Learned estimates of DFT results for materials that may not exist (not simulated directly).

* amorphous Si69Al18Y7Sr6 oxide: an ML model of a learned potential volumetric mass density 2.62 g/cm³
* amorphous Ge14Ga24S36Te26: an ML model of a learned potential volumetric mass density 4.22 g/cm³
* glassy Ga–Si–Te (10 at.% Ga, 17 at.% Si and 73 at.% Te): an ML model of a learned potential volumetric mass density 4.82 g/cm³
* glassy Ga–S (18 at.% Ga and 82 at.% S): an ML model of a learned potential volumetric mass density 2.44 g/cm³
* glassy Ga–Sb–Se (12 at.% Ga, 3 at.% Sb and 85 at.% Se): an ML model of a learned potential volumetric mass density 4.34 g/cm³
* amorphous As43Te36Se21: an ML model of a learned potential volumetric mass density 4.96 g/cm³
* glassy Si-Sr-Ti-O-N (cation ratio Si:Sr:Ti = 65:24:11, N/(N+O) = 0.07): an ML model of a learned potential volumetric mass density 3.01 g/cm³
* glassy As–Te (34 at.% As and 66 at.% Te): an ML model of a learned potential volumetric mass density 5.52 g/cm³
* glassy Ge–As–Te–Se (38 at.% Ge, 24 at.% As, 27 at.% Te and 11 at.% Se): an ML model of a learned potential volumetric mass density 5.03 g/cm³
* glassy Ge–P–Te–Se (11 at.% Ge, 11 at.% P, 68 at.% Te and 10 at.% Se): an ML model of a learned potential volumetric mass density 5.22 g/cm³
* glassy Al-O-N (N/(N+O) = 0.2): an ML model of a learned potential volumetric mass density 2.97 g/cm³
* glassy Si0.56Ta0.32Sr0.12Ox: an ML model of a learned potential volumetric mass density 4.20 g/cm³
* amorphous Si67Y24Sc9 oxynitride with 38% N: an ML model of a learned potential volumetric mass density 3.46 g/cm³
* amorphous As22Ga14Ge6S37Se21: an ML model of a learned potential volumetric mass density 3.66 g/cm³
* glassy Al-Ta-O-N (cation ratio Al:Ta = 68:32, N/(N+O) = 0.37): an ML model of a learned potential volumetric mass density 5.18 g/cm³
* glassy La0.54Si0.46Ox: an ML model of a learned potential volumetric mass density 4.74 g/cm³
* glassy Si-Sr-Sc-Ti-O-N (cation ratio Si:Sr:Sc:Ti = 58:22:15:5, N/(N+O) = 0.14): an ML model of a learned potential volumetric mass density 3.18 g/cm³
* amorphous Mg58Se42 oxynitride with 16% N: an ML model of a learned potential volumetric mass density 3.58 g/cm³
* amorphous Ge78As22 oxide: an ML model of a learned potential volumetric mass density 3.19 g/cm³
* amorphous Al38Ta27La22Si13 oxide: an ML model of a learned potential volumetric mass density 5.29 g/cm³
* glassy Si-La-Y-O-N (cation ratio Si:La:Y = 50:34:16, N/(N+O) = 0.21): an ML model of a learned potential volumetric mass density 4.56 g/cm³
* glassy Al–Ge–Te–S (15 at.% Al, 40 at.% Ge, 24 at.% Te and 21 at.% S): an ML model of a learned potential volumetric mass density 4.28 g/cm³
* glassy Sc–Ge–Se (24 at.% Sc, 10 at.% Ge and 66 at.% Se): an ML model of a learned potential volumetric mass density 4.14 g/cm³
* glassy As–Se–S (48 at.% As, 15 at.% Se and 37 at.% S): an ML model of a learned potential volumetric mass density 3.50 g/cm³
* glassy Si-Mg-O-N (cation ratio Si:Mg = 62:38, N/(N+O) = 0.11): an ML model of a learned potential volumetric mass density 2.59 g/cm³
* glassy Si0.68Mg0.27Y0.05Ox: an ML model of a learned potential volumetric mass density 2.54 g/cm³
* glassy Si-Y-O-N (cation ratio Si:Y = 73:27, N/(N+O) = 0.05): an ML model of a learned potential volumetric mass density 3.06 g/cm³
* glassy Ti-Si-O-N (cation ratio Ti:Si = 53:47, N/(N+O) = 0.39): an ML model of a learned potential volumetric mass density 3.54 g/cm³
* amorphous Al57P35Ti8 oxynitride with 12% N: an ML model of a learned potential volumetric mass density 2.85 g/cm³
* amorphous Sb44S56: an ML model of a learned potential volumetric mass density 4.13 g/cm³
* glassy Ga–As–Te (14 at.% Ga, 17 at.% As and 69 at.% Te): an ML model of a learned potential volumetric mass density 5.41 g/cm³
* glassy As–Te (23 at.% As and 77 at.% Te): an ML model of a learned potential volumetric mass density 5.65 g/cm³